All results below come from a machine-learned surrogate that estimates what the named method would give; none is a calculation or measurement. Some random noise has been added.

The value we adopt for the surrogate hybrid DFT (HSE06) binding energy (positive if they attract) (between neutral defects) of Fe_i–H_i in rutile titanium(IV) oxide (P42/mnm) is about 0.3 eV.
Result for a P–Cr defect pair (P_Te–Crᵢ) in CdTe, surrogate hybrid DFT (HSE06) level, E_bind (positive = bound) for neutral defects: 1.8 eV.
For the hafnium-palladium pair ($\mathrm{Hf_{Al}}$–$\mathrm{Pd_{i}}$) in zinc-blende aluminium arsenide (#216), we find the surrogate hybrid DFT (HSE06) pair binding energy (energy cost of separating the pair) for neutral pair from neutral constituents to be 0.9 eV.
In this work, the association energy (energy released on pairing) for neutral pair from neutral constituents for S on O's site next to Si on O's site in theta-Al2O3 (C2/m) at the surrogate hybrid DFT (HSE06) level is -1.1 eV.
Turning to Br on N's site next to Ge on Si's site in beta-Si3N4 (P63/m), the surrogate hybrid DFT (HSE06) binding energy (positive if they attract) (between neutral defects) amounts to 1.1 eV.
In the surrogate hybrid DFT (HSE06) description of interstitial Hf next to interstitial Zr in 4H-SiC (P63mc), the E<sub>bind</sub> (positive means attraction) for neutral defects is about 2.7 eV.
The surrogate hybrid DFT (HSE06) prediction for the binding energy of the complex for neutral pair from neutral constituents (positive means attraction) of a pair made of oxygen incorporated on the phosphorus sublattice and fluorine incorporated on the phosphorus sublattice in InP is 1.1 eV.
As for the vacancy-Ru pair (V_O–Ru_i) in hexagonal lanthana, the E_b (neutral defects, positive = bound) with surrogate hybrid DFT (HSE06) comes out at 2.0 eV.
The binding energy Eb for neutral defects (positive if bound) obtained with surrogate hybrid DFT (HSE06) for Ta on the La site adjacent to a native O interstitial in rhombohedral AlLaO₃ (R3̄c, rhombohedral) is 6.3 eV.
Result for a lithium-for-lanthanum substitution adjacent to a hydrogen-for-oxygen substitution in hexagonal La2O3, surrogate hybrid DFT (HSE06) level, Eb (positive = bound) for neutral defects: 1.1 eV.
The predicted binding energy (> 0 is attractive) for neutral defects for the Sn(Hf)–Bᵢ pair in hafnon (hafnium silicate), using surrogate hybrid DFT (HSE06), is 2.1 eV.
